Learned estimates of DFT results for materials that may not exist (not calculations)

ML-r²SCAN gives orthorhombic NaAgSe (Pnma) a static dielectric constant of 13.
ML-r²SCAN gives the tetragonal PrTi9Al21Ge2Ir2(114) surface (I4/mmm) a work function of 4.2 eV.